Rough figures, taken from calculations and perturbed at random

formula & space group & system & theory & result \\
\hline
monoclinic HfO2 & P21/c & Sn on Hf's site next to Zr on Hf's site & approximate HSE06 hybrid DFT & transition level above valence band (0/-2) 5.32 eV \\
GaN & - & vacancy-assisted diffusion of substitutional Ge on Ga sites, doubly negative & approximate HSE06 hybrid DFT & migration barrier (within the (0 0 1) plane) 2.88 eV \\